A fitted model's guesses for real and hypothetical materials (not calculations):

Calculations on amorphous Si$_{0.68}$Ca$_{0.25}$Zr$_{0.07}$O$_{1.273}$N$_{0.318}$ with ML-r²SCAN+rVV10 (remark: a learned potential made the glass) yield a formation energy of -2.7 eV/atom.
With ML-r²SCAN+rVV10, we obtain for amorphous (SrO)$_{0.734}$(La$_{2}$O$_{3}$)$_{0.266}$ (remark: a learned potential made the glass) a formation energy of -3.2 eV/atom.
With ML-r2SCAN meta-GGA, we obtain for amorphous W$_{62}$Ti$_{15}$Si$_{7}$B$_{16}$ (remark: a learned potential made the glass) a formation energy of 0.1 eV/atom.
With ML-r2SCAN meta-GGA, we obtain for amorphous Mo$_{75}$Ir$_{17}$Ta$_{6}$Si$_{2}$ (remark: a learned potential made the glass) a formation energy of 0.1 eV/atom.
Calculations on amorphous Ga21Ge5S74 with ML-r²SCAN+rVV10 (remark: a learned potential made the glass) yield a formation energy of -0.3 eV/atom.
Calculations on amorphous As$_{18}$Sb$_{24}$Te$_{58}$ with ML-r²SCAN+rVV10 (remark: a learned potential made the glass) yield a formation energy of 0.1 eV/atom.
Calculations on amorphous Ni$_{73}$N$_{27}$ with ML-r2SCAN meta-GGA (remark: a learned potential made the glass) yield a formation energy of 0.2 eV/atom.
Calculations on amorphous Co63Cu22Au12Si3 with ML-r2SCAN meta-GGA (remark: a learned potential made the glass) yield a formation energy of 0.1 eV/atom.
Calculations on amorphous (HfO$_{2}$)$_{0.621}$(Nb$_{2}$O$_{5}$)$_{0.221}$(Y$_{2}$O$_{3}$)$_{0.159}$ with ML-r²SCAN+rVV10 (remark: a learned potential made the glass) yield a formation energy of -3.5 eV/atom.
Calculations on amorphous B58Si35O7 at 2.833 g/cm³ with ML-r²SCAN+rVV10 (remark: a learned potential made the glass) yield a formation energy of 0.1 eV/atom.
Calculations on amorphous Si$_{65}$S$_{35}$ (2.617 g/cc) with ML-r²SCAN+rVV10 (remark: a learned potential made the glass) yield a formation energy of 0.0 eV/atom.
With ML-r²SCAN+rVV10, we obtain for amorphous (Ga$_{2}$O$_{3}$)$_{0.364}$(ZnO)$_{0.439}$(In$_{2}$O$_{3}$)$_{0.152}$(SnO$_{2}$)$_{0.045}$ (remark: a learned potential made the glass) a formation energy of -1.8 eV/atom.
Calculations on amorphous Zr64Nb26Ti10 oxide with ML-r²SCAN+rVV10 (remark: a learned potential made the glass) yield a formation energy of -3.4 eV/atom.
With ML-r²SCAN+rVV10, we obtain for amorphous TiO$_{0.24}$N$_{1.173}$ (remark: a learned potential made the glass) a formation energy of -1.9 eV/atom.
With ML-r²SCAN+rVV10, we obtain for amorphous Si30Zn5Te65 (remark: a learned potential made the glass) a formation energy of 0.0 eV/atom.
Calculations on amorphous Ti76Zr24 oxide with ML-r²SCAN+rVV10 (remark: a learned potential made the glass) yield a formation energy of -3.4 eV/atom.